A fitted model's guesses for materials that may not exist (not first-principles results)

Q: What does ML-HSE06 with spin–orbit coupling give for GaAs0.25Sb0.75/In0.3125Al0.6875As0.5Sb0.5 on InP(001) (remark: this method failed a lab check)?
A: The electron barrier from the first layer into the second layer is 0.32 eV.

Q: What does ML-r2SCAN+rVV10 with HSE06 band edges give for Br on Se's site in Rb2Se2 (P-62m) (remark: further charges may be stable)?
A: The acceptor ionization energy (−/0) is 0.84 eV.

Q: What does ML-DFT-HSE06 give for I1 O3 V1 (Pnma, No. 62)?
A: The ion-clamped dielectric constant is 5.52.

Q: What does ML-r2SCAN+rVV10 give for Ag2 Ge1 O5 Po1 (Pnma, No. 62)?
A: The predicted energy band gap is 2.07 eV.

Task: estimate the ML-DFT-r2SCAN result for a W$_3$Sr gate on a-ZrO$_2$ (remark: a learned potential made the glass; this method failed a lab check).
Answer: WF_eff 3.53 eV

Task: estimate the ML-r2SCAN, quasi-harmonic to first order result for Ca3 O8 P2 (P2$_1$/c, No. 14).
Answer: r²SCAN orientation-averaged coefficient of linear thermal expansion at 300 K 12.6 ppm/K

Q: What does ML-r2SCAN+rVV10 with HSE06 band edges give for La(001) on NaTaO3(120) (orthorhombic perovskite structure)?
A: The electron barrier height is -0.15 eV.

Task: estimate the ML-DFT-r2SCAN result for ordered K$_{0.75}$Na$_{0.25}$NbO$_3$ (Im$\bar{3}$m, No. 229).
Answer: ε$_∞$ (r2SCAN) 5.55

Q: What does ML-r2SCAN with HSE06 band edges give for Ho/GaN(10$\bar{1}$0) (remark: this method failed a lab check; 4f levels left out)?
A: The electron barrier height is 0.67 eV.

Task: estimate the ML-DFT-r2SCAN result for amorphous cobalt-molybdenum-zirconium-boron (67 at.% Co, 14 at.% Mo, 7 at.% Zr and 12 at.% B) (remark: a learned potential made the glass; the modulus is about 15% above a fully relaxed glass's).
Answer: elastic modulus 164 GPa

Task: estimate the ML-r2SCAN+U result for clinopyroxene LiCrGe$_2$O$_6$ (P2$_1$/c, No. 14) (300 K).
Answer: κ$_L$ (isotopically pure) 4.7 W/(m K)

Task: estimate the ML-r2SCAN+rVV10 with HSE06 band edges result for 1L HfSe$_2$ on a Ta$_2$Se electrode (remark: this method failed a lab check).
Answer: electron barrier height 0.18 eV

Task: estimate the ML-r2SCAN+rVV10 with HSE06 band edges result for 1L TiS$_3$ on a Mo(100) electrode (remark: this method failed a lab check).
Answer: electron barrier height -0.03 eV

Q: What does ML-r2SCAN+rVV10 give for V12H24CuCl10O8 (P21/c)?
A: The incompressibility is 32.3 GPa.

Task: estimate the ML-DFT-r2SCAN result for Sn2MoO7 (C2).
Answer: incompressibility 134 GPa

Q: What does ML-DFT-r2SCAN give for C4 Pa1 Th3(01$\bar{1}$2) surface (R$\bar{3}$m, No. 166)?
A: The E$_{surf}$ is 1.22 J m-2.

Task: estimate the ML-r2SCAN+rVV10 with HSE06 band edges result for a ZrN(100) contact on GaS(0001) (remark: this method failed a lab check).
Answer: electron barrier height 0.45 eV

Task: estimate the ML-DFT-r2SCAN result for Mg1 O4 Si1 Sr1 (Pnma, No. 62).
Answer: average lattice thermal conductivity κ$_L$ at 300 K without isotope scattering (Boltzmann transport equation, r2SCAN) 4.2 W/(m K)

Task: estimate the ML-DFT-r2SCAN result for La4AlSnO (Cmcm).
Answer: elastic shear modulus 27.1 GPa

Q: What does ML-DFT-HSE06 give for a Mg antisite on the Cu site in Cu1 In1 Mg2 Se4 (I$\bar{4}$2m, No. 121) (remark: further charges may be stable)?
A: The charge-state transition level (0/+) referenced to the VBM is 1.81 eV.

Task: estimate the ML-DFT-HSE06 result for Cl3 Na1 Tl1(10$\bar{1}$1) surface (R3, No. 146) (from the bulk band edges).
Answer: VBM depth below vacuum 7.29 eV

Task: estimate the ML-DFT-r2SCAN result for LaV4Te4C8 (P-3m1).
Answer: elastic shear modulus 40.8 GPa

Q: What does ML-r2SCAN+rVV10 give for Pd(001) on V2C(111) (ζ-Fe2N structure) (remark: this method failed a lab check)?
A: The separation work is 4.25 J m-2.

Task: estimate the ML-DFT-r2SCAN result for B2 Ho2 Na2 O7 (P2$_1$/c, No. 14) (300 K).
Answer: κ$_L$ (isotopically pure) 1.94 W/(m K)